Estimates, from a fitted model

For each compound: ML-estimated atomic volume [Å³ per atom]; ML-estimated heat of formation [eV/atom]; ML-estimated Debye temperature [K]; ML-estimated thermal conductivity [W/(cm K)]
CuH8C10SN3Cl: 11.65 0.05 267 0.0219
BaDy4Mg2CdSi5: 22.9 -0.65 337 0.0291
Ho2Ag2P2Se5S4: 23.4 -0.92 210 0.0089
Yb2P7Rh12: 14.14 -0.92 315 0.056
BaNd2MgO5: 14.71 -3.42 405 0.0194
Al2HgH4C7Se3: 16.57 -0.02 185 0.0264
Ag2MgCd2O4: 13.98 -1.26 265 0.0307
Pr2Re3Mn5.99Cr0.01: 16.75 -0.06 247 0.0406
KCa7P3O12F3: 13.24 -3.39 512 0.0179
P2O3Br (Pbca): 18.83 -1.54 222 0.0266
Li2TlICl2: 26.2 -1.50 160 0.00423
Rb2Zn2As3H3O12: 13.82 -1.64 297 0.0145
VC2As3H5S3Se: 16.84 -0.15 213 0.0197
Sr5Ni15B4: 14.00 -0.27 325 0.235
MgAsH4ClO3: 12.31 -1.32 314 0.0169
CuGa0.3In0.7Te2: 28.7 -0.34 203 0.0319
Ga0.9866Ta0.8934Nb0.1Cr0.02O3.25S0.75: 14.42 -2.41 384 0.0278
KAg2VS4: 23.6 -0.71 191 0.0061
Na3Dy3V4SeO15: 13.11 -2.79 417 0.0134
ZrInPd: 19.17 -0.72 281 0.081
RbGaBCr2HSe9: 23.8 -0.61 194 0.0083
CdC5O10H4: 10.71 -1.12 315 0.0184
GdMnO4: 12.84 -2.62 411 0.0411
Zn4Bi6SeS12: 23.7 -0.52 211 0.0072
Ga6H6NiO4: 12.28 -0.94 327 0.0275
B2H2PbS2Cl2O2: 17.30 -1.24 207 0.0102
La3Cu3BC: 19.86 -0.25 236 0.057
VFeH4O2F5: 10.34 -2.04 383 0.0190
H4PdBr2N2: 14.47 -0.27 202 0.0240
NbPPt: 14.65 -0.84 318 0.057
B7K9Li3O21Sm3: 13.92 -2.73 388 0.0151
AlAgH8C4Cl4: 14.69 -0.43 195 0.0130